{"formula": "InNi₂Te", "sg": "#57", "xc": "ML-DFT (r2SCAN)", "interband ε2 (0.5 eV)": 73}
{"formula": "Sc4FePd", "sg": "P4/mmm", "xc": "ML-DFT (r2SCAN)", "interband ε2 (0.5 eV)": 55}
{"formula": "Co₃Ti₄Se", "sg": "#123", "xc": "ML-DFT (r2SCAN)", "interband ε2 (0.5 eV)": 50}
{"formula": "Sn₂PtMg", "sg": "#63", "xc": "ML-DFT (r2SCAN)", "interband ε2 (0.5 eV)": 48}
{"formula": "CaNiCuSb2", "sg": "I4/mmm", "xc": "ML-DFT (r2SCAN)", "interband ε2 (0.5 eV)": 32.3}
{"formula": "AlCu3Mg8", "sg": "R3m", "xc": "ML-DFT (r2SCAN)", "interband ε2 (0.5 eV)": 119}
{"formula": "SnHf₃B₂", "sg": "#194", "xc": "ML-DFT (r2SCAN)", "interband ε2 (0.5 eV)": 26.3}
{"formula": "Zn₂Ta₃As", "sg": "#194", "xc": "ML-DFT (r2SCAN)", "interband ε2 (0.5 eV)": 52}
{"formula": "InYGe", "sg": "#63", "xc": "ML-DFT (r2SCAN)", "interband ε2 (0.5 eV)": 42.9}
{"formula": "Ag₃La₄Si", "sg": "#123", "xc": "ML-DFT (r2SCAN)", "interband ε2 (0.5 eV)": 61}
{"formula": "RhLa₄Ge₈", "sg": "#25", "xc": "ML-DFT (r2SCAN)", "interband ε2 (0.5 eV)": 61}
{"formula": "MnIr3Al4", "sg": "Pmmm", "xc": "ML-DFT (r2SCAN)", "interband ε2 (0.5 eV)": 37.3}
{"formula": "CdBi₂La₄P", "sg": "#10", "xc": "ML-r2SCAN+rVV10", "interband ε2 (0.5 eV)": 22.7}
{"formula": "Au₄AgGe₂", "sg": "#139", "xc": "ML-DFT (r2SCAN)", "interband ε2 (0.5 eV)": 64}
{"formula": "InZn₁₆Y₂", "sg": "#160", "xc": "ML-DFT (r2SCAN)", "interband ε2 (0.5 eV)": 72}
{"formula": "RhRu₇B₁₆", "sg": "#29", "xc": "ML-DFT (r2SCAN)", "interband ε2 (0.5 eV)": 38.2}